Calculated results with some random noise added

formula	symmetry	case	method	remark	result
zircon-type HfSiO4	-	P on Si's site next to a vacancy of Si	approximate HSE06	P_Si–v_Si(-3) may not be converged; P_Si–v_Si can rearrange into a lower defect	transition level above valence band (0/-3) 2.8 eV
SiC	P63mc	Mg in interstitial configuration in the +2 charge state, 4H	approximate r2SCAN	-	migration barrier (within the (0 0 1) plane) 2.4 eV
C	Fd-3m	tin migration by the vacancy mechanism, diamond-cubic, on C's site, paired with a vacancy of C, charge -2	approximate r2SCAN	r2SCAN's barrier changed by -0.90 eV from the smaller supercell to the larger, so it may not be converged in the cell's size	activation energy for migration (in all three dimensions) 10.44 eV
alpha-quartz SiO2	-	Mg substituting for Si paired with a missing O atom	approximate HSE06	-	transition level above valence band (-1/-2) 5.34 eV
GaAs	-	He_int carrying total charge 0, zinc-blende	approximate r2SCAN	-	migration barrier (in all three dimensions) 0.15 eV
ZnSe	-	-1 state of In(Zn) diffusing via V(Zn), zinc-blende	approximate r2SCAN	-	long-range migration barrier (in all three dimensions) 1 eV
ZnTe	-	interstitial Mg atoms in the +2 charge state, zinc-blende	approximate r2SCAN	-	long-range migration barrier (in all three dimensions) 0.53 eV
wurtzite AlN	-	B on Al's site next to a vacancy of N	approximate HSE06	B_Al–v_N can rearrange into a lower defect	thermodynamic charge transition level (+2/+1) from the valence band 1.25 eV
bixbyite In2O3	Ia-3	Ga_In substitution	approximate HSE06	-	+1/0 level, VBM-referenced 0.5 eV
silicon	-	substitutional S on the Si sublattice beside S at a Si site	approximate HSE06	-	binding energy of the pair in charge state +2 2.07 eV
wurtzite GaN	P63mc	nearest-neighbor pair of Sc replacing a Ga atom and C replacing a Ga atom	approximate HSE06	-	complex binding energy, C_Ga(+2) + Sc_Ga(0) → C_Ga–Sc_Ga(+2) 0.68 eV
TiN	Fm-3m	Al migration by the vacancy mechanism, rock-salt, on Ti's site, paired with a vacancy of Ti	approximate r2SCAN	The lowest form has the vacancy as far from the guest as the definition allows, so they may repel, and be kept together only by the definition	diffusion barrier (in all three dimensions) 4.11 eV
monoclinic HfO2	-	nearest-neighbour pair of a vacancy left by a missing Hf atom and S at a site normally held by O	approximate HSE06	the host may rearrange around S_O–v_Hf(+4); S_O–v_Hf can rearrange into a lower defect; the host may rearrange around v_Hf(0)	binding energy (positive if they attract) (S_O(+4) + v_Hf(0) → S_O–v_Hf(+4)) 8.95 eV
cubic BN	-	1NN complex of the C-on-N substitution with a single B vacancy	approximate HSE06	C_N–v_B(+1) can rearrange into a lower defect; C_N–v_B can rearrange into a lower defect	ε(+1/0) referenced to the valence band edge 0.06 eV
baddeleyite (ZrO2)	-	C_O-Y_Zr pair	approximate HSE06	C_O–Y_Zr(+5) may not be converged	+5/+3 level, VBM-referenced 2.27 eV
α-Al2O3	-	single F atom replacing O directly beside Zr occupying one Al site	approximate HSE06	-	equilibrium binding energy at the valence band's top -0.23 eV
wurtzite ZnO	-	substitutional Ag on the Zn site directly beside one Si atom in place of a host Zn atom	approximate HSE06	-	stabilization energy of the pair in Ag_Zn(-1) + Si_Zn(+2) → Ag_Zn–Si_Zn(+1) 1.08 eV
zinc-blende ZnS	F-43m	zinc vacancy beside a Cl_S substitution	approximate HSE06	the host may rearrange around Cl_S–v_Zn(+1); the host may rearrange around v_Zn(+1)	Fermi-level-dependent binding energy at the valence band's top 0.6 eV
sinoite (Si2N2O)	-	first-neighbour pair formed by the C-on-N substitution and a vacancy on the N sublattice	approximate HSE06	C_N–v_N can rearrange into a lower defect; at or just beyond a band edge in HSE06	transition level above valence band (-2/-3) 6.68 eV
2H-WS2	P63/mmc	extra, interstitial H atom	approximate HSE06	-	transition level above valence band (0/-1) 1.09 eV
argutite (GeO2)	-	Si occupying one Ge site paired with As on the Ge sublattice at nearest-neighbour distance	approximate HSE06	-	charge-conserving binding energy for As_Ge(-1) + Si_Ge(0) → As_Ge–Si_Ge(-1) 0.09 eV
zinc-blende SiGe	-	Sn substituting for Ge next to a missing Ge atom, an ordered alloy	approximate HSE06	Sn_Ge–v_Ge(-1) can rearrange into a lower defect; Sn_Ge(0) can rearrange into a lower defect; v_Ge(-1) can rearrange into a lower defect	association energy for Sn_Ge(0) + v_Ge(-1) → Sn_Ge–v_Ge(-1) 0.14 eV
SrTiO3	-	Ta(i)(+5), tetragonal	approximate r2SCAN	-	diffusion barrier (in all three dimensions) 3.5 eV
rhombohedral LaAlO3	R-3c	vacancy on the aluminum site next to an oxygen vacancy	approximate HSE06	-	binding energy (positive if they attract) (v_Al(-3) + v_O(+1) → v_Al–v_O(-2)) 1.08 eV
beta-Ga2O3	C2/m	Ga vacancy	approximate HSE06	v_Ga(+1) can rearrange into a lower defect; the host may rearrange around v_Ga(+1); v_Ga can rearrange into a lower defect	ε(+1/-1) referenced to the valence band edge 1.29 eV
HfZrO4	Pc	Ga_Hf substitution next to Mg at a Hf site, an ordered alloy	approximate HSE06	the host may rearrange around Ga_Hf–Mg_Hf(0); the host may rearrange around Mg_Hf(0)	binding energy (positive if they attract) (between neutral defects) 0.89 eV
wurtzite BeO	-	F on O's site next to a vacancy of O	approximate HSE06	-	stabilization energy of the pair in F_O(+1) + v_O(0) → F_O–v_O(+1) -0.12 eV
alpha-Ge	-	As_Ge-P_Ge complex	approximate HSE06	-	binding energy (positive if they attract) (As_Ge(+1) + P_Ge(+1) + 2 e⁻ → As_Ge–P_Ge(0)) 0 eV
anatase TiO2	-	Al_Ti-Y_Ti complex	approximate HSE06	-	0/-2 thermodynamic level (from VBM) 1.29 eV
zinc-blende GaP	-	He atom at an interstitial site, q = 0	approximate HSE06	-	migration barrier (in all three dimensions) 1.1 eV
beta-Si3N4	-	magnesium at a silicon site paired with an oxygen interstitial	approximate HSE06	Mg_Si–O_i(0) can rearrange into a lower defect; Mg_Si–O_i can rearrange into a lower defect	binding energy for all-neutral constituents 1.74 eV